## amorphous Se-Te-As (23 at.% Te and 8 at.% As, balance Se)
ML-r2SCAN+rVV10 results
remark: a learned potential made the glass
density: 4.69 g/cm³

## LiNi2Rh (space group #65), (001) surface
ML-DFT (r2SCAN) results
surface energy: 1.88 J/m²